Estimates, from a fitted model

# ML-estimated heat of formation [eV per atom]; ML-estimated Debye θ [K]; ML-estimated Young's modulus [GPa]; ML-estimated thermal conductivity [W/mK]
NaPO2 is -2.2, 392, 49.0, 3.09
monoclinic Na2Ge3S7 (P2_1/m, #11) is -0.74, 239, 30.3, 1.70
SSb2F14 is -2.2, 175, 15.6, 0.85
CsO1.27Bi0.6 is -1.5, 148, 30.3, 0.74
Sc0.19Ga1.81O3 is -2.4, 567, 216, 5.6
S5Cl4 is -0.21, 148, 10.3, 1.34
La7C3 is -0.27, 205, 59, 5.3
RbCsF2 is -2.9, 197, 31.0, 0.89
B4Ru3 is -0.33, 685, 424, 110
Sr2AsF9 is -3.3, 305, 56, 1.43
Zr2O3 (zirconium sesquioxide) is -3.4, 541, 226, 9.0
MnLa2O3 is -3.1, 357, 144, 3.64
SrH2O2 is -2.0, 337, 48.4, 8.1
WPbO3 is -1.7, 301, 168, 5.9
VBi2IrW7 is 0.09, 245, 211, 6.6
CaFeSiO4F is -2.9, 573, 151, 4.58
Ta1.6V0.4H0.94 is -0.14, 330, 215, 34.5
Ni0.28Au0.72 is 0.03, 205, 110, 91
Ag2Cs2C9S6O26 is -1.2, 245, 26.3, 1.71
Ni7Rh is -0.02, 437, 223, 97
Cl6K2LuNa is -2.4, 212, 27.5, 1.17
Cd2Lu is -0.33, 210, 86, 33.5
Cu2InV is 0.01, 259, 116, 21.3
RuCs2I6 is -0.9, 94.8, 13.9, 0.51